Estimated by a model fitted to DFT

formula	space group	case	theory	pairing energy (F<sub>O</sub><sup>•</sup> + Ge<sub>Ce</sub><sup>•</sup> → (F<sub>O</sub>–Ge<sub>Ce</sub>)<sup>••</sup>, positive if bound) [eV]
ceria (CeO2)	Fm-3m	F on O's site next to Ge on Ce's site	ML-HSE	0.2